Within ML-r2SCAN meta-GGA, CCrNi (Pc) is found to have a bulk elastic modulus of 197 GPa. Within ML-r2SCAN+rVV10, Cs4Cu3AuBr24 (P-1) is found to have a bulk elastic modulus of 13.1 GPa. CrF4O (P21/c) was studied in ML-r2SCAN+rVV10, where its bulk elastic modulus equals 15.1 GPa. As3NiRh4Yb2 (P-4m2) was studied in ML-r2SCAN meta-GGA, where its bulk elastic modulus equals 148 GPa. CrF7Ga2O (Imm2) was studied in ML-r2SCAN meta-GGA, where its bulk elastic modulus equals 97 GPa. Within ML-r2SCAN meta-GGA, La3Pd12ThS16 (Fm-3) is found to have a bulk elastic modulus of 108 GPa. Ca2Nd2Al5Fe5Si3P3 (Cm) was studied in ML-r2SCAN meta-GGA, where its bulk elastic modulus equals 87 GPa. Within ML-r2SCAN meta-GGA, Al2Nb5Ti4W3 (P3m1) is found to have a bulk elastic modulus of 172 GPa.